Surrogate-model predictions for materials that may not exist (not simulated directly)

compound, space group, method, formation energy with spin-orbit coupling [eV/atom]
CrAg2TlBr6, R-3, ML-r2SCAN+rVV10, -0.70
InSc5Se2S, P21/m, ML-r2SCAN, -1.39
Fr2GeP2, Ibam, ML-r2SCAN+rVV10, -0.48
Rh5Pd2Si3, Cmc21, ML-r2SCAN, -0.61